| Compound | Space group | Case | Functional | Result |
|---|---|---|---|---|
| NiPtGe2 | Pmc21, #26 | - | ML-r2SCAN | volume-normalised absorption cross-section of a small spherical particle in water over 400–700 nm 13 μm²/μm³ |
| Ga2O3 | R-3c | (10-11) surface, from the bulk band edges | ML-r2SCAN | electron affinity (EA) 4.8 eV |
| Pd3Sc3Al | R-3, #148 | - | ML-r2SCAN | luminous transmittance of a 10 nm thick film 36 % |
| Y4Te4S3 | Amm2, #38 | for T = 300 K | ML-r2SCAN | median phonon group velocity (heat-carrying modes) 2.0 km/s |